Estimates, from a fitted model

# ML-estimated second-order elastic constant C12 [GPa]; ML-estimated thermal conductivity λ [W/(cm K)]; ML-estimated Debye temperature [kelvins]; ML-estimated energy of formation [eV/atom]; ML-estimated Knoop hardness [gigapascals]
Sn<sub>0.96</sub>Cu<sub>0.04</sub>B<sub>2</sub>: 81, 0.361, 503, 0.07, 13.0
palladium pernitride: 53, 0.60, 421, 0.36, 11.9
Co0.6Mg2.4Eu2Si3O12: 88, 0.0481, 518, -3.19, 9.9
Al1.5Cu2.5: 91, 1.10, 389, -0.19, 6.0
Al<sub>0.8</sub>Co<sub>6.32</sub>W<sub>0.8272</sub>V<sub>0.0528</sub>: 169, 0.199, 454, -0.09, 4.74
Hg<sub>2</sub>Sc<sub>2</sub>S<sub>5</sub>: 40.9, 0.0135, 214, -1.28, 2.03
FeTaMo: 153, 0.133, 366, -0.12, 12.1
Ar0.9Cs0.1 (Fm-3m): 2.15, 0.0308, 89.9, -0.88, 0.386
PbClN: 30.9, 0.0121, 166, -0.34, 0.87
Mo3P5.6Te1.4: 85, 0.082, 431, -0.49, 8.0
Bi<sub>6</sub>GaTi<sub>6</sub>LaO<sub>24</sub>: 70, 0.0111, 372, -2.47, 5.7
PtCs<sub>5</sub>Cl<sub>9</sub>: 7.5, 0.00490, 126, -1.78, 0.79
PdCoCr: 131, 0.251, 390, -0.01, 2.52
Cu<sub>2</sub>MnS: 72, 0.088, 275, -0.38, 1.92
Co<sub>2.87</sub>Fe<sub>0.13</sub>O<sub>4</sub> (Fd-3m, no. 227): 171, 0.099, 522, -1.38, 11.6
V0.6Cr0.4: 134, 0.482, 448, -0.03, 4.91
BaLi<sub>2</sub>Te<sub>2</sub> (P-3m1, no. 164): 15.4, 0.0194, 213, -1.52, 1.42
Ho0.4Y0.6Sb: 23.9, 0.116, 255, -1.27, 3.26
EuRb<sub>3</sub>CsBr<sub>6</sub>: 7.4, 0.0061, 129, -2.10, 0.51
Pd<sub>3</sub>Ca<sub>4</sub>F<sub>20</sub>: 3.43, 0.0185, 272, -2.60, 2.37
CaFeSbGd2O7: 99, 0.0187, 427, -2.82, 8.3
Ba<sub>3</sub>P<sub>2</sub>IF<sub>15</sub>: 23.8, 0.0099, 239, -3.36, 1.63
AgBaF<sub>3</sub>: 45.4, 0.0119, 224, -2.89, 1.33
AgCl0.92F0.08: 39.6, 0.0056, 150, -0.66, 0.143
OsCu<sub>4</sub>GeB<sub>2</sub>: 138, 0.138, 331, -0.05, 8.5
Li<sub>5</sub>NaAs<sub>2</sub>O<sub>8</sub>: 35.4, 0.0265, 500, -2.15, 3.22
CaAl2Bi2O7: 59, 0.0160, 343, -2.51, 5.6
Mn2.43Fe0.47Ca0.12Al1.98Si0.9Sn2.1O12: 114, 0.0306, 559, -2.51, 9.3
CrVW: 188, 0.447, 396, -0.02, 7.6
MgH<sub>0.27</sub>F<sub>1.73</sub>: 70, 0.085, 623, -3.47, 4.40
Zr<sub>2</sub>TiSe<sub>6</sub>: 26.0, 0.0292, 219, -1.39, 1.54
Co<sub>0.75</sub>Cu<sub>0.25</sub>F<sub>2</sub>: 85, 0.0390, 401, -2.24, 3.87